Properties predicted by machine learning for real and hypothetical materials (not calculations).

| crystal | space group | case | functional | remark | result |
|---|---|---|---|---|---|
| C12H23NO6 | P1 | - | ML-r²SCAN | - | modulus of rigidity 6.4 GPa |
| monoclinic Li3GaF6 | - | Si atom occupying a Ga lattice site | ML-HSE06 | further charges may be stable | transition level ε(+/0) measured from the VBM 7.35 eV |
| In0.125Al0.8125Ga0.0625N–Al0.5625Ga0.4375N heterointerface, coherently strained to (0001)-oriented GaN | - | - | ML-HSE06 + SOC | this method failed a lab check | barrier height for holes going from In0.125Al0.8125Ga0.0625N to Al0.5625Ga0.4375N -0.08 eV |
| Na2MgSnTe4 | C2 | Na and Sn on each other's sites, charge: 0 | ML-r2SCAN+rVV10 | - | formation energy of a pair of neighbouring anti-site defects 1.70 eV |
| La3PtGa10 | Pmmm | - | ML-r²SCAN | - | modulus of rigidity 53 GPa |
| Pb(001) on SrF2(110) (fluorite structure) | - | - | ML-r2SCAN+rVV10 | this method failed a lab check | interfacial work of separation 0.28 J m⁻² |
| RbLiCd3O4 | Cm | - | ML-HSE06 | - | high-frequency dielectric constant ε∞ 3.93 |
| La12Mg2Ni13P5 | Immm | - | ML-r2SCAN+rVV10 | - | modulus of rigidity 28.5 GPa |